Approximate values: calculated results with some random noise added.

Evaluating the metastable E(+1/0) - E_VBM for Y on Al's site next to interstitial H in alpha-Al2O3 (R-3c) with approximate HSE06 gives about 6.62 eV.
System: the C_N–Ga_i complex in wurtzite GaN; functional: approximate HSE06; metastable E(+1/0) - E_VBM: 2.53 eV.
Q: What is the approximate r2SCAN E(0/-2) - E_VBM for the F_O–Y_Zr complex in monoclinic ordered Hf0.5Zr0.5O2 (#7, an ordered alloy)? A: 4.48 eV.
Within the approximate r²SCAN (VASP, unrelaxed, k points: 4) approximation, the change in electron Schottky barrier height for the Si/amorphous Ni0.50Si0.50 interface (sample 2) with P in place of Si at site 3 of layer 1 (neighboring atoms: 2 Ni and 2 Si) takes the value about -0.3 eV.
Property: work of separation; system: a tetragonal MnF2(100)/cubic CsAu(110) junction; approximate r²SCAN+rVV10 value: 0.98 J/m2.
Here the E_CBM - E(+1/0) for C on Si's site next to F on C's site in 4H-SiC (P63mc) is given by approximate HSE06 as about 1.42 eV.
At the approximate PBE0 level, the Eb (F_O^+1 + F_i^0 -> (F_O-F_i)^+1, > 0 is attractive) for the F_O–F_i complex in monoclinic GaInO4Zn (#10, an ordered alloy) (remark: F_i can rearrange into a lower defect) is 0.9 eV.
Turning to Be incorporated on Ga or In sites at the In0.25Ga0.75As/GaAs(001) heterojunction interface (1.56×10¹⁴ per cm²), the approximate HSE06 segregation energy from bulk GaAs amounts to about -0.10 eV.
Result for bilayer NbSeS (remark: this method failed a lab check: work of separation), approximate r²SCAN+rVV10 level, work of separation: about 0.32 J/m2.
For the N_O–Zr_La complex in hexagonal La2O3 (#164) (remark: the host may rearrange around N_O–Zr_La(+5); N_O–Zr_La(+5) may not be converged), the E(+5/+3) - E_VBM expected from approximate r2SCAN is about 0.24 eV.
For F-43m YNiSb(100) on P21/c La2SiO5(010), the conduction band offset of YNiSb with respect to La2SiO5 expected from approximate r²SCAN+rVV10 with HSE06 band edges is about -2.4 eV.
Estimated E(+2/+1) - E_VBM for the F_O–O_i complex in alpha-Al2O3 (#167) (remark: the host may rearrange around F_O–O_i(+2); the host may rearrange around F_O–O_i(+1)) (approximate r2SCAN): 0.09 eV.
In the case of the Sn-doped a-Ti0.50Si0.50/Si contact (sample 7, dopant on Si site 5 in the film, coordination 6 Ti + 2 Si), the change in electron Schottky barrier height from approximate r²SCAN (VASP, relaxed) is 0.0 eV.
With approximate HSE06, the Eb (N_C^+1 + V_C^-1 -> (N_C-V_C)^0, > 0 is attractive) for the N_C–V_C complex in 4H-CSi is 1.21 eV.
As for a hexagonal Zr(0001)/trigonal Zr5Te6(10-11) junction, the work of separation with approximate r²SCAN+rVV10 comes out at 1.80 J/m2.
Approximate r2SCAN migration barrier for 3D percolation for migration of the N_O–V_O pair in corundum Al2O3 (+1 charge state): about 2.4 eV.
